Estimates, from a fitted model

For each compound: ML-estimated band gap [eV]; ML-estimated atomic volume Ω [Å³/atom]; ML-estimated Debye characteristic temperature [kelvins]; ML-estimated thermal conductivity [W/m·K]; ML-estimated enthalpy of formation [eV per atom]
Hg₉Sb₁₃S₂₄ = 1.70, 24.8, 165, 0.9, -0.27
Tb4Ti(SO)4 = 0.97, 17.37, 335, 1.7, -3.0
Ga₀.₉₁B₀.₀₉As = 1.39, 21.7, 352, 10, -0.36
Pb₀.₉₅Ba₀.₀₅Te₀.₅₅Se₀.₃₅S₀.₁ = 0.38, 31.3, 169, 0.8, -0.48
Al₂La₂O₇Sr = 5.14, 12.10, 552, 3.9, -3.6
lutetium neodymium vanadium oxide (Lu₀.₆₂Nd₀.₃₈VO₄) = 3.58, 13.57, 397, 6.3, -3.1
Sc3NdSe6 = 1.11, 23.7, 275, 1.3, -2.0
magnesium zinc fluoride (Mg₀.₉₂Zn₀.₀₈F₂) = 11.31, 10.82, 598, 11, -3.8
Hg₃SbBr₃ = 2.02, 31.4, 108, 0.30, -0.47
Ba2.4Ca0.6SiS = 0.83, 34.3, 217, 0.73, -1.2
Sn₃Pb₆C₂Se₉S₃ = 1.07, 26.0, 151, 0.41, -0.30
Cd0.1Ca0.9O = 5.71, 13.82, 584, 6.3, -3.1
AgTbGeO4 = 3.26, 14.23, 314, 2.0, -2.3
Li₂Ga₂GeSe₆ = 2.61, 24.0, 238, 2.0, -0.8
scandium gallium nitride (Sc₀.₅₄Ga₀.₄₆N) = 3.18, 11.79, 612, 12, -1.4
ClFeO₄ = 2.91, 13.92, 322, 3.1, -0.55
gadolinium potassium oxide (GdKO₂) = 5.28, 16.69, 375, 4.8, -3.0
sodium gallium selenide (NaGaSe₂) = 2.93, 24.2, 207, 1.6, -1.0
Cs2TeF6 [Fm-3m] = 5.05, 21.1, 147, 0.66, -2.6
Zn0.15Hg0.85Te = 0.14, 32.8, 144, 0.9, -0.21
VZn₁.₉₇Ba₀.₀₃BiO₆ = 2.44, 13.10, 327, 1.6, -1.9
CsPbTeO₃F = 3.46, 21.0, 173, 0.64, -1.7
BaCdTbF7 = 6.79, 14.42, 302, 1.1, -3.7
lead barium titanium oxide (Pb₀.₉₁Ba₀.₀₉TiO₃) = 3.62, 12.89, 318, 2.2, -2.6